GaAg₃Mg₃ [R3] by ML-r2SCAN -> width of the hyperbolic frequency range 0.000 eV
Y2CuGa2Ge [P-6m2] by ML-r2SCAN -> width of the hyperbolic frequency range 0.000 eV
Bi₂PdBa [P4/nmm] by ML-r2SCAN+rVV10 -> width of the hyperbolic frequency range 0.212 eV
Pt6NiIn2 [P-62m] by ML-r2SCAN -> width of the hyperbolic frequency range 0.000 eV
SnPd₉Sc₂ [P4/mmm] by ML-r2SCAN -> width of the hyperbolic frequency range 0.000 eV
Sr₃Sb₅ [P6̄2m] by ML-r2SCAN -> width of the hyperbolic frequency range 0.002 eV
TiNbMoIn [P4mm] by ML-r2SCAN -> width of the hyperbolic frequency range 0.000 eV
Au₂Cu₆Ca₃ [R3̄c] by ML-r2SCAN -> width of the hyperbolic frequency range 0.000 eV
In₅VSc₄ [P4/mmm] by ML-r2SCAN -> width of the hyperbolic frequency range 0.000 eV
SrFe4Pt8 [I4/mmm] by ML-r2SCAN -> width of the hyperbolic frequency range 0.000 eV
Zn₂Mg₃Y [Immm] by ML-r2SCAN -> width of the hyperbolic frequency range 0.000 eV
Pt₃RhCa₂Sb₄ [P4̄m2] by ML-r2SCAN -> width of the hyperbolic frequency range 0.000 eV